Machine-learning estimates, not calculations

formula, theory, work of separation [J m-2]
orthorhombic W2C(101) on cubic PdGa(111), surrogate r2SCAN+rVV10, 3.66
rhombohedral AgScO2(01-12) on orthorhombic Ca2SnO4(101), surrogate r2SCAN+rVV10, 1.06